Estimated by a model fitted to DFT

α-quartz silica, defect pair of an aluminum atom occupying a silicon lattice site and interstitial carbon
functional: estimated DFT-HSE06
E_b (isolated defects minus complex) for E_F at the CBM: -1.15 eV

monoclinic hafnium oxide (space group P2_1/c), defect pair of a niobium atom occupying a hafnium lattice site and a tantalum atom occupying a hafnium lattice site
functional: surrogate DFT-HSE06
E_b (isolated defects minus complex) for (Nb_Hf–Ta_Hf)⁻² formed from Nb_Hf⁻¹ + Ta_Hf⁻¹: -0.07 eV

germanium-I, defect pair of substitutional bismuth and interstitial lithium
functional: ML-estimated DFT-HSE06
E_b (isolated defects minus complex) for E_F at midgap: -0.28 eV

diamond cubic silicon (space group Fd-3m), defect pair of substitutional phosphorus and interstitial carbon
functional: ML-DFT-HSE06
E_b (isolated defects minus complex) for neutral defects: 0.99 eV

wurtzite AlN (space group P63mc), Sn on Al's site next to Ta on Al's site
functional: estimated DFT-HSE06
E_b (isolated defects minus complex) for (Sn_Al–Ta_Al)⁻² formed from Sn_Al⁻¹ + Ta_Al⁻¹: 1.08 eV

α-alumina, defect pair of a lithium atom occupying an aluminum lattice site and interstitial sodium
functional: surrogate DFT-HSE06
E_b (isolated defects minus complex) for E_F at the VBM: 0.07 eV

zircon-type ZrSiO4, defect pair of interstitial carbon and interstitial fluorine
functional: ML-predicted DFT-HSE06
E_b (isolated defects minus complex) for (C_i–F_i)⁻³ formed from C_i⁻² + F_i⁻¹: -0.14 eV

wurtzite ZnO (space group P63mc), As on O's site next to Cu on Zn's site
functional: estimated DFT-HSE06
E_b (isolated defects minus complex) for (As_O–Cu_Zn)⁺⁴ formed from As_O⁺³ + Cu_Zn⁺¹: 1.14 eV

IGZO (space group P2/m), defect pair of a nitrogen atom occupying an oxygen lattice site and a tantalum atom occupying a zinc lattice site, ordered alloy phase
functional: estimated DFT-HSE06
E_b (isolated defects minus complex) for neutral defects: 1.87 eV

HZO (space group Pc), defect pair of an aluminum atom occupying a zirconium lattice site and an oxygen monovacancy, ordered alloy phase
functional: surrogate DFT-HSE06
E_b (isolated defects minus complex) for (Al_Zr–V_O)⁻¹ formed from Al_Zr⁻¹ + V_O⁰: 0.18 eV

hexagonal gallium nitride, defect pair of a beryllium atom occupying a gallium lattice site and an yttrium atom occupying a gallium lattice site
functional: surrogate DFT-HSE06
E_b (isolated defects minus complex) for (Be_Ga–Y_Ga)⁻¹ formed from Be_Ga⁻¹ + Y_Ga⁰: 0.2 eV

m-zirconia, defect pair of a nitrogen atom occupying an oxygen lattice site and a tungsten atom occupying a zirconium lattice site
functional: ML-DFT-HSE06
E_b (isolated defects minus complex) for (N_O–W_Zr)⁺⁶ formed from N_O⁺⁴ + W_Zr⁺²: -1.2 eV

tetragonal strontium titanate (space group I4/mcm), defect pair of an aluminum atom occupying a titanium lattice site and a phosphorus atom occupying a titanium lattice site
functional: estimated DFT-HSE06
E_b (isolated defects minus complex) for neutral defects: 3.09 eV

2H-MoS2 (space group P63/mmc), Sn on Mo's site next to interstitial C
functional: estimated DFT-HSE06
E_b (isolated defects minus complex) for neutral defects: 2.65 eV

4H-silicon carbide, defect pair of a silicon monovacancy and interstitial nickel
functional: surrogate DFT-HSE06
E_b (isolated defects minus complex) for (V_Si–Ni_i)⁺¹ formed from V_Si⁰ + Ni_i⁺¹: 2.53 eV

B1 magnesium oxide, defect pair of a nitrogen atom occupying an oxygen lattice site and interstitial manganese
functional: estimated DFT-HSE06
E_b (isolated defects minus complex) for (N_O–Mn_i)⁻¹ formed from N_O⁻¹ + Mn_i⁰: 0.39 eV

h-boron nitride (space group P6_3/mmc), defect pair of a cadmium atom occupying a boron lattice site and a chlorine atom occupying a nitrogen lattice site
functional: surrogate DFT-HSE06
E_b (isolated defects minus complex) for E_F at midgap: 3.5 eV

cubic diamond (carbon), defect pair of substitutional magnesium and interstitial manganese
functional: ML-DFT-HSE06
E_b (isolated defects minus complex) for (Mg_C–Mn_i)⁺² formed from Mg_C⁰ + Mn_i⁺²: 4.09 eV

zinc-blende gallium arsenide, defect pair of a carbon atom occupying a gallium lattice site and a silicon atom occupying an arsenic lattice site
functional: ML-DFT-HSE06
E_b (isolated defects minus complex) for neutral defects: 2.22 eV

β-Ga2O3 (space group C2/m), Br on O's site next to interstitial Na
functional: ML-DFT-HSE06
E_b (isolated defects minus complex) for neutral defects: -0.3 eV

zinc-blende CdTe (space group F-43m), Al on Cd's site next to Cl on Te's site
functional: ML-DFT-HSE06
E_b (isolated defects minus complex) for neutral defects: 0 eV

bixbyite indium oxide, defect pair of a germanium atom occupying an indium lattice site and interstitial carbon
functional: estimated DFT-HSE06
E_b (isolated defects minus complex) for (Ge_In–C_i)⁺³ formed from Ge_In⁺¹ + C_i⁺²: 0.24 eV

α-quartz GeO2 (space group P3121), Hf on Ge's site next to La on Ge's site
functional: ML-estimated DFT-HSE06
E_b (isolated defects minus complex) for (Hf_Ge–La_Ge)⁻¹ formed from Hf_Ge⁰ + La_Ge⁻¹: 0.12 eV

beta-silicon nitride, defect pair of a carbon atom occupying a silicon lattice site and a magnesium atom occupying a silicon lattice site
functional: ML-estimated DFT-HSE06
E_b (isolated defects minus complex) for (C_Si–Mg_Si)⁻⁴ formed from C_Si⁻² + Mg_Si⁻²: -1.02 eV

rutile titanium dioxide, defect pair of a boron atom occupying a titanium lattice site and a sulfur atom occupying an oxygen lattice site
functional: surrogate DFT-HSE06
E_b (isolated defects minus complex) for neutral defects: 1.71 eV

cubic yttrium oxide, defect pair of a calcium atom occupying an yttrium lattice site and an iron atom occupying an yttrium lattice site
functional: ML-predicted DFT-HSE06
E_b (isolated defects minus complex) for (Ca_Y–Fe_Y)⁰ formed from Ca_Y⁻¹ + Fe_Y⁺¹: 0.49 eV

cubic Sc2O3 (space group Ia-3), Cd on Sc's site next to Li on Sc's site
functional: ML-predicted DFT-HSE06
E_b (isolated defects minus complex) for (Cd_Sc–Li_Sc)⁻² formed from Cd_Sc⁻¹ + Li_Sc⁻¹: 0.18 eV

hexagonal La2O3 (space group P-3m1), Se on O's site next to interstitial Mn
functional: estimated DFT-HSE06
E_b (isolated defects minus complex) for (Se_O–Mn_i)⁺⁷ formed from Se_O⁺² + Mn_i⁺⁵: -0.93 eV

sinoite (disilicon dinitride oxide), defect pair of a tellurium atom occupying a nitrogen lattice site and interstitial silicon
functional: estimated DFT-HSE06
E_b (isolated defects minus complex) for (Te_N–Si_i)⁻¹ formed from Te_N⁻¹ + Si_i⁰: 2.6 eV

rutile tin dioxide (space group P4_2/mnm), defect pair of a sodium atom occupying a tin lattice site and a zinc atom occupying a tin lattice site
functional: ML-estimated DFT-HSE06
E_b (isolated defects minus complex) for (Na_Sn–Zn_Sn)⁻³ formed from Na_Sn⁻¹ + Zn_Sn⁻²: 0.28 eV